YSc2InC [P4/mmm]
functional: ML-r²SCAN
Re(ε) at 633 nm: 12.1

Ta$_{4}$NiTi [P4/mcc, no. 124]
functional: ML-r²SCAN
Re(ε) at 633 nm: -2.8

Lu3Mg4Ta3Cr2Mo [Cmmm]
functional: ML-r²SCAN
Re(ε) at 633 nm: -4.0

YTa$_{4}$Rh$_{5}$ [P4/mmm, no. 123]
functional: ML-r²SCAN
Re(ε) at 633 nm: 2.5

Y$_{4}$RhTe$_{2}$S [P2/m, no. 10]
functional: ML-r²SCAN
Re(ε) at 633 nm: 7.7

Sc$_{3}$ZnMo$_{2}$Ir$_{3}$Rh$_{3}$ [P4/nmm, no. 129]
functional: ML-r²SCAN
Re(ε) at 633 nm: 3.3

Nb4Ge2C [P-3m1]
functional: ML-r²SCAN
Re(ε) at 633 nm: 3.3

SrHfPt [P4/nmm]
functional: ML-r²SCAN
Re(ε) at 633 nm: 2.3

LaPt$_{3}$Ga$_{2}$ [P6/mmm, no. 191]
functional: ML-r²SCAN
Re(ε) at 633 nm: -3.5

Mg$_{2}$Pt$_{4}$Zn$_{3}$ [Cmce, no. 64]
functional: ML-r²SCAN
Re(ε) at 633 nm: -8.7

Mg28Mn7AsPt2Rh35 [P4/mmm]
functional: ML-r²SCAN
Re(ε) at 633 nm: -5.8

YHfAlCdSb$_{2}$ [P4/nmm, no. 129]
functional: ML-r²SCAN
Re(ε) at 633 nm: 6.8

La$_{4}$CuAs$_{8}$PdAu$_{6}$ [P4/mbm, no. 127]
functional: ML-r²SCAN
Re(ε) at 633 nm: 4.6

LaPtGa2Co [Imm2]
functional: ML-r²SCAN
Re(ε) at 633 nm: -3.7

Nb$_{4}$Ga$_{2}$PS [P$\bar{6}$m2, no. 187]
functional: ML-r²SCAN
Re(ε) at 633 nm: 3.1

TaTiCSb [P$\bar{6}$m2, no. 187]
functional: ML-r²SCAN
Re(ε) at 633 nm: -2.8